| crystal | space group | system | method | remark | result |
|---|---|---|---|---|---|
| Ti3CdC2 | R3m | (01-12) surface | an ML model of the study of adsorption in HSE06+D4 (starting from r²SCAN's structures) | - | H adsorption energy (HSE06+D4) -1.15 eV |
| Ir | P6_3/mmc, no. 194 | Y at infinite dilution | ML-DFT (r2SCAN) | - | solution enthalpy referenced to the pure solute element -0.66 eV |
| Ba8BiSb5 | I-4, no. 82 | - | ML-r²SCAN+rVV10 | - | predicted band gap 0.00 eV |
| Cd(0001) on LaScO3(010) (orthorhombic perovskite structure) | - | - | ML-r²SCAN+rVV10 | this method failed a lab check | ideal work of separation 1.19 J m-2 |
| tetragonal CsAuCl3(100)/cubic CuBr(110) heterointerface | - | - | ML-r²SCAN+rVV10 with HSE06 band edges | - | hole barrier from CsAuCl3 into CuBr -0.24 eV |
| KH2PO4 | I-42d, no. 122 | - | ML-hybrid DFT (HSE06) | - | predicted band gap 7.49 eV |
| Sr3In | Fm-3m, no. 225 | - | ML-DFT (r2SCAN) | - | shear modulus of elasticity 11.1 GPa |
| melt-quenched amorphous (SiO2)0.701(Y2O3)0.299 | - | - | ML-DFT (r2SCAN) | a learned potential made the glass | predicted bandgap with tail states 4.67 eV |
| orthorhombic BiVO4(010)/orthorhombic Bi2SiO5(100) heterointerface | - | - | ML-r²SCAN+rVV10 with HSE06 band edges | - | hole barrier from BiVO4 into Bi2SiO5 0.01 eV |
| FeCo14Re3Ni21Ir | Amm2, no. 38 | - | ML-DFT (r2SCAN) | - | plasma frequency ωp 2.93 eV |
| In(101) in contact with OsO2(110) | - | - | ML-r²SCAN+rVV10 | this method failed a lab check | ideal work of separation 1.97 J m-2 |
| β-AlxIn1−xGaO3 (x = 0.75)/β-Al1.25In0.5Ga0.25O3 heterojunction, pseudomorphic on β-Ga2O3(010) | - | - | an ML model of a dielectric-dependent hybrid with spin–orbit coupling | this method failed a lab check | hole barrier from β-Al0.75In0.25GaO3 into β-Al1.25In0.5Ga0.25O3 0.16 eV |
| melt-quenched amorphous Si0.56Zr0.24Al0.2O1.335N0.377 | - | - | ML-r²SCAN+rVV10 | a learned potential made the glass | formation energy per atom -2.69 eV atom⁻¹ |
| CsTl2Cu2F7 | I4/mmm, no. 139 | - | ML-hybrid DFT (HSE06) | - | predicted band gap 2.72 eV |
| R-3m LiRhO2(10-14) on P-3m1 TiS2(0001) | - | - | ML-r²SCAN+rVV10 | this method failed a lab check | ideal work of separation 0.93 J m-2 |
| tetragonal BaTiO3(210)/cubic LiBr(110) heterointerface | - | - | ML-r²SCAN+rVV10 with HSE06 band edges | - | hole barrier from BaTiO3 into LiBr -0.19 eV |
| CaWO4 | Cmc2_1, no. 36 | - | ML-hybrid DFT (HSE06) | - | electronic dielectric constant 4.34 |
| B4AsP3 | P-43m, no. 215 | V_{B}, under the most favorable growth conditions for the defect | ML-r²SCAN+rVV10 with HSE06 band edges | further charges may be stable | midgap formation energy 3.54 eV |
| ordered Hf0.4Ti0.6VAgO5 | C2/m, no. 12 | - | ML-DFT (r2SCAN) | - | formation energy -2.46 eV atom⁻¹ |
| Sr(111) in contact with HfSiO4(100) | - | - | ML-r²SCAN+rVV10 | this method failed a lab check | ideal work of separation 0.98 J m-2 |
| KLiSe | Pnma, no. 62 | - | ML-DFT (r2SCAN) | - | electronic dielectric constant 3.75 |
| CsC4O3N2H4I | P-1, no. 2 | - | ML-hybrid DFT (HSE06) | - | predicted band gap 3.87 eV |
| SrGa2Zr2O8 | P2_1/c, no. 14 | - | ML-r²SCAN+rVV10 | - | incompressibility 106 GPa |
| C10H17Bi2PS | C2, no. 5 | - | ML-r²SCAN+rVV10 | - | predicted band gap 2.76 eV |
| amorphous Sc0.9Dy0.1O1.5 on SiGe3 | - | - | ML-r²SCAN with hybrid band edges | a learned potential made the glass; this method failed a lab check; 4f levels left out | electron barrier from SiGe3 into Sc0.9Dy0.1O1.5 2.33 eV |
| HfPtGa6 | R-3m | (11-20) surface | ML-DFT (r2SCAN) | - | WF 4.37 eV |
| tetragonal Cu2ZnSiTe4(001)/monoclinic LuTaO4(010) heterointerface | - | - | ML-r²SCAN+rVV10 with HSE06 band edges | - | hole barrier from Cu2ZnSiTe4 into LuTaO4 4.38 eV |
| bilayer NiIS | - | - | ML-r²SCAN+rVV10 | this method failed a lab check | W_sep 0.324 J m-2 |
| amorphous Si49As34Li17 oxide | - | - | ML-r²SCAN with HSE06's shift | a learned potential made the glass; this method failed a lab check | predicted Tauc optical gap 5.29 eV |
| Ca3Pb2(BO3)3Br | C222_1, no. 20 | - | ML-DFT (r2SCAN) | - | ε(0) 14.9 |
| ZrPa3SnAuSe5 | P2/m | (110) surface | ML-r²SCAN+rVV10 | - | surface energy γ 0.77 J m-2 |
| Ca2ScSbO6 | P21/c | Sn on Sb's site | ML-r²SCAN with HSE06 band edges | further charges may be stable | transition level ε(0/-1) measured from the VBM 1.09 eV |